A fitted model's guesses for known or invented materials (not simulated directly).

[ML-r2SCAN+U] Sc3Al3Tl2O12 in C2/m, no. 12: predicted E_gap = 2.59 eV
[ML-DFT (r2SCAN)] NaGaP2S6 in Fdd2, no. 43, (135) facet, from the bulk band edges: E_vac − E_VBM = 6.58 eV
[ML-r2SCAN with HSE06 band edges] ZrRu2 contact to SiGe (110) (remark: this method failed a lab check): Ec − EF at the interface = 0.58 eV
[ML-DFT (r2SCAN)] amorphous Si43Ta30Sr27 oxide (remark: a learned potential made the glass): formation energy per atom = -3.07 eV atom⁻¹
[ML-r2SCAN+rVV10] BaSrAs in P3m1: enthalpy of formation = -1.03 eV atom⁻¹
[ML-DFT (r2SCAN)] Zr2Cu on AlSb(110): energy per unit interface area = -0.05 J m-2
[ML-DFT (r2SCAN)] EuPtSi in Cm: predicted E_gap = 0.00 eV
[ML-HSE06 + spin-orbit coupling] In0.3125Al0.6875As0.875Sb0.125/Ge0.875Sn0.125 on InP(001) (remark: this method failed a lab check): band offset CBM(second layer) − CBM(first layer) = -0.62 eV
[ML-DFT (r2SCAN)] ErCuRu2C in P4/mmm, no. 123: enthalpy of formation = -0.24 eV atom⁻¹
[ML-r2SCAN+rVV10] XeF2 (110) (I4/mmm) with a NaScO2 (10-14) (R-3m) overlayer (remark: this method failed a lab check): W_sep = 0.41 J m-2
[ML-hybrid DFT (HSE06)] Li3Pb2USe6 in C2/m, no. 12, Se vacancy (remark: further charges may be stable): (0/−) defect level above the top of the valence band = 1.36 eV
[ML-DFT (r2SCAN)] AcGd2Al3O9 in P-1, no. 2: predicted E_gap = 4.55 eV
[ML-r2SCAN+rVV10] CsScSe2 in R3m, no. 160, temperature: 300: κL (avg., isotopically pure, 300 K, r2SCAN-BTE) = 2.86 W m⁻¹ K⁻¹
[ML-r2SCAN+rVV10] amorphous W17.1Si7.2Zr3.3O72.4 (remark: a learned potential made the glass): mass density = 4.67 g/cm³
[ML-r2SCAN+rVV10 with HSE06 band edges] Co2Si (001) (Pnma)/BaTiF6 (10-10) (R-3m) stack (remark: this method failed a lab check): Ec − EF at the interface = 0.64 eV
[ML-HSE06 + spin-orbit coupling] Hg0.25Zn0.75S0.5Te0.5/GaAs0.4375P0.5625 on Ge(110) (remark: this method failed a lab check): band offset CBM(second layer) − CBM(first layer) = 0.25 eV
[ML-hybrid DFT (HSE06)] barium monoxide (BaO) in P4/nmm, no. 129, Ba interstitial (remark: further charges may be stable): (+/0) defect level above the top of the valence band = 3.40 eV
[ML-hybrid DFT (HSE06)] Lu2YN3 in P-3m1, no. 164: predicted E_gap = 0.94 eV
[ML-r2SCAN+rVV10 with HSE06 band edges] P6/mmm ScB2(10-11) on Pmc21 AlGaN2(010) [wurtzite (10-10)] (remark: this method failed a lab check): Ec − EF at the interface = 1.71 eV
[ML-r2SCAN+rVV10 with HSE06 band edges] La2O2S (0001) (P-3m1)/CrSBr (001) (Pmmn) heterointerface: band offset VBM(film) − VBM(substrate) = 1.13 eV
[ML-r2SCAN+rVV10] In5Bi2Se in Cm, no. 8, (100) facet: surface energy per unit area = 0.44 J m-2
[ML-r2SCAN+rVV10] amorphous (Si0.87Zr0.07Ge0.06)O2 (remark: a learned potential made the glass): mass density = 2.47 g/cm³
[ML-DFT (r2SCAN)] Ba2CaCrO6 in Fm-3m, no. 225, (100) facet: surface energy per unit area = 0.79 J m-2
[ML-DFT (r2SCAN)] RbU(BO3)2 in P1, no. 1: static dielectric constant κ = 9.0